Estimated by a model fitted to DFT

monoclinic HfO2 (space group P21/c), B_Hf-Si_Hf complex
functional: estimated HSE06
remark: shallow levels aren't counted
transition level for -3/-4 relative to the VBM: 5.56 eV